BaSe [No. 225], Hᵢ defect by ML-r2SCAN+rVV10 with HSE06 band edges (remark: further charges may be stable) => trap level E_t − E_v (+/0) 1.74 eV